Rough figures, taken from calculations and perturbed at random

compound, system, method, remark, result
baddeleyite-type HfO2, single H interstitial directly beside an interstitial F atom, approximate HSE06, F_i–H_i can rearrange into a lower defect; the host may rearrange around F_i(0); F_i can rearrange into a lower defect, binding energy (positive if they attract) (F_i(0) + H_i(+1) → F_i–H_i(+1)) 0.28 eV
wurtzite GaN, interstitial N beside S substituting for N, approximate HSE06, -, transition level above valence band (+1/0) 1.12 eV